# Properties predicted by machine learning (not calculations)

amorphous In69Sn18W13 oxide was studied in ML-r2SCAN meta-GGA (remark: a learned potential made the glass), where its static relative permittivity εr equals 16.6.

Within ML-HSE06 hybrid DFT, a barium substitutional on potassium in antifluorite potassium telluride (remark: further charges may be stable) is found to have a (+1/0) CTL above the VBM of 2.88 eV.

Within ML-r2SCAN meta-GGA, a-SiO2/a-HfO2 (Sr oxide layer, 3.6×10¹⁴ cations cm⁻²) (remark: a learned potential made the glass; this method failed a lab check; the HfO2 is largely crystalline) is found to have a threshold-voltage change (ΔVTH) of -1.148 V.

Within ML-r²SCAN+rVV10, GaTeI [Pnnm, No. 58] (300 K) is found to have an isotope-pure lattice thermal conductivity (LTC) of 1.43 W/m-K.

a film of Sr2Sn(001) [Pnma] on Si3N4(10-10) [P31c] was studied in ML-r²SCAN+rVV10 (remark: this method failed a lab check), where its interfacial work of separation equals 2.45 J/m2.

Within ML-r²SCAN+U, Li2MnMo3O8 [P31c, No. 159] (remark: without LO-TO splitting) is found to have a highest Γ-point phonon frequency of 754 1/cm.

Within an ML model of a dielectric-dependent hybrid + SOC, the β-In0.25Al0.75GaO3/β-In0.5Al0.5GaO3 interface on a (−201) β-Al0.25Ga1.75O3 substrate (remark: this method failed a lab check) is found to have a valence band offset Ev(β-Al0.75In0.25GaO3) − Ev(β-Al0.5In0.5GaO3) of -0.37 eV.

ScAlSe3 [R3m] was studied in ML-r2SCAN meta-GGA, where its ε∞ (r2SCAN) equals 6.61.

Within ML-r2SCAN meta-GGA, SbP [P2/m] is found to have an E_form of 0.10 eV/atom.

In0.75Ga0.25As/In0.0625Ga0.9375As0.6875Sb0.3125 on InP(110) was studied in ML-HSE06 + SOC (remark: this method failed a lab check), where its valence band offset Ev(In0.75Ga0.25As) − Ev(In0.0625Ga0.9375As0.6875Sb0.3125) equals -0.22 eV.

the In0.5625Al0.125Ga0.3125P/In0.0625Al0.9375As0.5Sb0.5 interface on a (001) GaAs substrate was studied in ML-HSE06 + SOC (remark: this method failed a lab check), where its valence band offset Ev(In0.5625Al0.125Ga0.3125P) − Ev(In0.0625Al0.9375As0.5Sb0.5) equals -0.81 eV.

Tl(10-10) [P63/mmc] on InN(0001)B [P63mc], coincidence cell 2 was studied in ML-r²SCAN+rVV10 with HSE06 band edges (remark: this method failed a lab check), where its Schottky barrier height for electrons equals -0.68 eV.